Neural-network predictions for materials that may not exist (not simulated directly).

Formula & Symmetry & Case & Functional & Remark & Result \\
\hline
indium zinc magnesium oxide glass (In$_{0.52}$Zn$_{0.41}$Mg$_{0.07}$O$_{1.26}$) & - & - & ML-r2SCAN+rVV10 & a learned potential made the glass & formation energy per atom (E$_{form}$) -1.75 eV/atom \\
orthorhombic Al$_3$ZnPd$_{16}$Au$_8$ & Cmmm & - & ML-DFT-r2SCAN & - & compression modulus 169 GPa \\
monoclinic MoPt$_3$P$_5$ & P2$_1$/c & - & ML-DFT-r2SCAN & - & compression modulus 191 GPa \\
CoSi$_2$(111) contact to 1L-ZrS$_2$ & - & - & ML-r2SCAN+rVV10 with HSE06 band edges & this method failed a lab check & electron Schottky barrier 0.40 eV \\
triclinic Tl$_2$ThTe$_3$ & P$\bar{1}$ & - & ML-r2SCAN+rVV10 & - & enthalpy of formation -0.91 eV/atom \\
orthorhombic AuGe$_2$ & Pnnm & - & ML-r2SCAN, from the Fermi surface & - & ⟨ω$_p$⟩ 5.57 eV \\
tetragonal Ta$_2$WZn & P4$_2$/nbc & (100) surface plane & ML-DFT-r2SCAN & - & specific surface energy 2.78 J m-2 \\
orthorhombic Ho$_2$HgSn$_3$ & Cmmm & - & ML-DFT-r2SCAN & 4f levels left out & predicted energy gap 0.00 eV \\